Estimated by a model fitted to DFT

Task: estimate the surrogate HSE06 hybrid DFT result for Se on Si's site next to interstitial Mn in diamond cubic Si [Fd-3m].
Answer: association energy (positive = bound) for (Se_Si–Mn_i)^2+ from Se_Si^+ + Mn_i^+ 0.42 eV

Q: What does surrogate HSE06 hybrid DFT give for La on Hf's site next to Na on Hf's site in HfO2 [Pca21]?
A: The association energy (positive = bound) for E_F at the CBM is -0.3 eV.

Q: What does ML-predicted HSE06 hybrid DFT give for the (P_N + K_i) complex in beta-trisilicon tetranitride [P63/m, No. 176]?
A: The association energy (positive = bound) for (P_N–K_i)^- from P_N^0 + K_i^- is 1.12 eV.

Task: estimate the estimated HSE06 hybrid DFT result for the (O_C + Co_i) complex in 4H-carborundum.
Answer: association energy (positive = bound) for E_F at the VBM -1.69 eV

Q: What does estimated HSE06 hybrid DFT give for the (Zn_Sn + F_i) complex in α-tin(II) oxide?
A: The association energy (positive = bound) for (Zn_Sn–F_i)^- from Zn_Sn^0 + F_i^- is 0.36 eV.

Q: What does surrogate HSE06 hybrid DFT give for the (As_P + Va_In) complex in zinc-blende indium monophosphide?
A: The association energy (positive = bound) for E_F at the VBM is 0.99 eV.

Task: estimate the estimated HSE06 hybrid DFT result for the (Hf_Ga + Re_Ga) complex in wurtzite gallium mononitride.
Answer: association energy (positive = bound) for E_F at midgap -0.24 eV

Task: estimate the ML-HSE06 hybrid DFT result for Mg on Cd's site next to S on Te's site in zinc-blende CdTe [F-43m].
Answer: association energy (positive = bound) for (Mg_Cd–S_Te)^0 from Mg_Cd^0 + S_Te^0 0.21 eV

Task: estimate the estimated HSE06 hybrid DFT result for the (C_O + Lu_Al) complex in theta-aluminum(III) oxide.
Answer: association energy (positive = bound) for (C_O–Lu_Al)^3+ from C_O^3+ + Lu_Al^0 0.64 eV

Task: estimate the ML-estimated HSE06 hybrid DFT result for the (Al_Ti + Mn_i) complex in antiferrodistortive strontium titanium trioxide.
Answer: association energy (positive = bound) for (Al_Ti–Mn_i)^- from Al_Ti^- + Mn_i^0 0.16 eV

Task: estimate the ML-HSE06 hybrid DFT result for a complex of Zr substituting for Si and vanadium in an interstitial position in alpha-quartz silicon(IV) oxide [P3221, No. 154].
Answer: association energy (positive = bound) for neutral defects 0.67 eV

Q: What does ML-predicted HSE06 hybrid DFT give for the (Co_i + Mn_i) complex in cubic diamond (carbon)?
A: The association energy (positive = bound) for (Co_i–Mn_i)^0 from Co_i^0 + Mn_i^0 is 2.43 eV.

Q: What does ML-HSE06 hybrid DFT give for the (Ba_Zr + Ca_Zr) complex in m-zirconium(IV) oxide?
A: The association energy (positive = bound) for neutral defects is 1.46 eV.

Q: What does surrogate HSE06 hybrid DFT give for Ti on Zn's site next to interstitial H in InGaZnO4 [P2/m] (an ordered alloy)?
A: The association energy (positive = bound) for (Ti_Zn–H_i)^3+ from Ti_Zn^2+ + H_i^+ is -0.58 eV.

Q: What does ML-predicted HSE06 hybrid DFT give for the (Fe_Al + Sc_Al) complex in wurtzite aluminium nitride?
A: The association energy (positive = bound) for (Fe_Al–Sc_Al)^- from Fe_Al^- + Sc_Al^0 is 0.16 eV.

Task: estimate the ML-HSE06 hybrid DFT result for the (B_Ge + Ca_Ge) complex in α-quartz germanium(IV) oxide [P3121, No. 152].
Answer: association energy (positive = bound) for (B_Ge–Ca_Ge)^0 from B_Ge^0 + Ca_Ge^0 1.94 eV

Q: What does ML-predicted HSE06 hybrid DFT give for the (Nb_Si + N_i) complex in Si2N2O (disilicon dinitride oxide) [Cmc21, No. 36]?
A: The association energy (positive = bound) for E_F at the CBM is -0.38 eV.

Q: What does surrogate HSE06 hybrid DFT give for the (Re_Al + C_i) complex in rhombohedral lanthanum aluminium oxide?
A: The association energy (positive = bound) for neutral defects is 1.83 eV.

Q: What does surrogate HSE06 hybrid DFT give for the (C_O + Sn_La) complex in hexagonal lanthanum sesquioxide?
A: The association energy (positive = bound) for (C_O–Sn_La)^- from C_O^2- + Sn_La^+ is 1.91 eV.

Task: estimate the ML-predicted HSE06 hybrid DFT result for the (Ge_Ti + H_i) complex in anatase titanium(IV) oxide.
Answer: association energy (positive = bound) for (Ge_Ti–H_i)^+ from Ge_Ti^0 + H_i^+ 0.1 eV

Task: estimate the estimated HSE06 hybrid DFT result for the (I_O + I_O) complex in rock-salt magnesium monoxide.
Answer: association energy (positive = bound) for (I_O–I_O)^2- from I_O^- + I_O^- 0.52 eV

Q: What does ML-predicted HSE06 hybrid DFT give for the (Fe_Ga + P_Ga) complex in CuAu-type As2GaIn (ordered alloy)?
A: The association energy (positive = bound) for neutral defects is 0.69 eV.

Q: What does estimated HSE06 hybrid DFT give for the (P_Zn + Sn_Zn) complex in wurtzite zinc monoxide?
A: The association energy (positive = bound) for neutral defects is 0.47 eV.

Task: estimate the surrogate HSE06 hybrid DFT result for Fe on Y's site next to W on Y's site in cubic Y2O3 [Ia-3].
Answer: association energy (positive = bound) for (Fe_Y–W_Y)^3+ from Fe_Y^0 + W_Y^3+ 0.39 eV